To the reader: each result here is what a machine-learned model estimates the named functional would give, not a calculation or measurement. Some random noise has been added.

Using surrogate r²SCAN, we find that the segregation energy (minimum dopant energy over interface sites minus its energy within the semiconductor) for an interface between YGe (CrB type) and SiGe(110) containing interstitial F (remark: an idealized interface) is about -2.38 eV.
Entry for NaCl(110) coated with Au(001), with O at 3.8 atoms per nm² at the boundary (remark: not checked against measurements): surrogate r²SCAN film-substrate work of separation (including relaxation, with the impurity remaining on the surface where it is more stable) = 0.32 J m-2.
Entry for Mo(110)/VB(101) with Cr impurities at 2.2e14 cm⁻² between film and substrate (remark: this method has passed no lab check, and failed one on pairs that react): surrogate r²SCAN+rVV10 work of separation (relaxed separated slabs minus the joined interface, per unit area, with the impurity on its preferred side) = about 4.9 J m-2.
Estimated E$_b$ (neutral defects, energy cost of separating the pair) for Sb on As's site next to interstitial Cr in CuAu-I ordered InGaAs2 (P-4m2, an ordered alloy) (surrogate HSE06): 0.4 eV.
Surrogate HSE06 predicts the pair binding energy for neutral pair from neutral constituents (positive means attraction) for the bromine-phosphorus pair ($\mathrm{Br_{O}}$–$\mathrm{P_{Al}}$) in corundum (alumina) to be 0.9 eV.
In this work, the bulk-to-interface segregation energy for an extra H atom between lattice sites at an interface site in the V₃Si/SiGe(110) stack (remark: an idealized interface) at the surrogate r²SCAN level is -1.50 eV.
As for the TiAl(101)/BeAl₂O₄(101) boundary decorated with 7.9 atoms of F per square nanometre (remark: this method failed a lab check: a work of adhesion's change between two substrates), the film-substrate work of separation (including relaxation, with the impurity remaining on the surface where it is more stable) with surrogate r²SCAN+rVV10 comes out at about 1.3 J m-2.
For the binding energy (positive if they attract) (between neutral defects) for a vacancy of Mg next to Sc on Mg's site in MgO (Fm-3m), the surrogate HSE06 value is about 4.90 eV.
For the binding energy of the complex for neutral defects (isolated defects minus complex) of a substitutional Br impurity at the As site adjacent to a substitutional Bi impurity at the As site in CuAu-I ordered GaInAs<sub>2</sub> (ordered alloy), surrogate HSE06 yields 0.0 eV.
Evaluating the bulk-to-interface segregation energy for the S interstitial at the V₃Pd/Si(110) interface (remark: an idealized interface) with surrogate r²SCAN gives about -2.44 eV.
The work of separation for the Pd(001)/Pd-terminated PdCoO₂(0001) interface after the addition of an amount of Cl equivalent to 0.82 ML (remark: this method has passed no lab check, and failed one on pairs that react), according to surrogate r²SCAN+rVV10, is 1.8 J m-2.
Modelling S on O's site next to Ti on Si's site in Si2N2O (Cmc21) with surrogate HSE06, one finds that the binding energy (positive if they attract) (between neutral defects) is about 1.1 eV.
For the interstitial detachment energy (cost of moving the added interstitial far from the cluster, all species neutral) of the defect in diamond cubic Si (Fd-3m) made by adding an interstitial Cr atom to a monovacancy with four Ga substituted in its first shell, surrogate HSE06 yields 1.78 eV.
We consider Co(0001)/baddeleyite-structured HfO₂(111) with a sheet density of 1.0e15 O atoms per cm² between film and substrate (remark: not checked against measurements), for which the surrogate r²SCAN impurity-modified work of separation is 0.89 J m-2.
The predicted trap binding energy (last interstitial only, all species neutral, positive if trapped) for one Ru atom in an interstitial position trapped by a single SV defect in diamond cubic Si, using surrogate HSE06, is 3.51 eV.
Within the surrogate HSE06 approximation, the binding energy (positive if they attract) (between neutral defects) for Ru on Si's site next to Sn on Si's site in diamond cubic Si (Fd-3m) takes the value 0.1 eV.
Property: pair binding energy for neutral defects (> 0 is attractive); system: the Br–Co complex ($\mathrm{Br_{Ge}}$–$\mathrm{Co_{Ge}}$) in diamond-cubic Ge (No. 227); surrogate HSE06 value: about 1.58 eV.
